Machine-learning estimates, not calculations

crystal, theory, work of separation (WoS) [J m-2]
film of orthorhombic ScAlN2 (010) [wurtzite (10-10)] on cubic Mg2Sn (110), ML-r2SCAN+rVV10, 2.06